All results below come from a machine-learned surrogate that estimates what the named method would give; none is a calculation or measurement. Some random noise has been added.

The short answer is that the estimated r²SCAN dopant segregation energy (best interface site relative to the semiconductor interior, negative if the interface is preferred) for Cr at an interstitial site at the junction of europium and silicon (001) (remark: an idealized interface) is -2.47 eV.
Estimated r²SCAN puts the interfacial segregation energy (energy at the preferred interface site, taking the semiconductor interior as zero) for the S_i defect located at the silicon (110)/Ta₅B₆ (relaxed from COD 1511648) boundary (remark: an idealized interface) at about -1.5 eV.
According to estimated HSE06, the pair binding energy (neutral defects, isolated defects minus complex) for the (C$_{\mathrm{Ge}}$–Bi$_{\mathrm{Ge}}$) defect complex in α-germanium equals 0.6 eV.
The estimated r²SCAN result for the segregation energy (final minus initial energy as the dopant leaves the semiconductor interior for the best interface site) of an interface between molybdenum and germanium (110) containing the Mo interstitial (remark: an idealized interface) is -3.2 eV.
In the estimated HSE06 description of a single Sc interstitial trapped by the Se4V complex in diamond cubic Si (#227), the incremental binding energy (separate cluster and interstitial minus the combined complex, all neutral) is about 1.1 eV.
[estimated r²SCAN] The relaxed work of separation (cost per unit area of detaching the film, with the impurity on the more favourable face) for titanium nitride (001) in contact with La-terminated X1 oxyorthosilicate-type lanthanum oxyorthosilicate (010) across an interface containing a sheet density of 3.2e14 Ti atoms per cm² (remark: not checked against measurements) is 1.6 J m⁻².
Our estimated HSE06 estimate of the complex binding energy (energy released on pairing) for neutral defects for titanium at an interstitial site adjacent to a carbon-on-oxygen substitution in sinoite (Si<sub>2</sub>N<sub>2</sub>O) is about 5.6 eV.
Estimated HSE06 predicts the E$_{b}$ for neutral pair from neutral constituents (isolated defects minus complex) for a complex of a N interstitial defect and B on the Ga site ($\mathrm{N_{i}}$–$\mathrm{B_{Ga}}$) in GaAs to be about 1.58 eV.
Using estimated HSE06, we find that the binding energy Eb for neutral pair from neutral constituents (positive = bound) for Ag on La's site next to Ge on La's site in rhombohedral LaAlO3 (R-3c) is 2.4 eV.
With estimated r2SCAN+rVV10, the relaxed separation energy per unit area for the antimony (0001)/FeB-type titanium monosilicide (210) interface after the addition of H at 1.78 monolayer coverage (remark: this method has passed no lab check, and failed one on pairs that react) is 0.7 J m⁻².
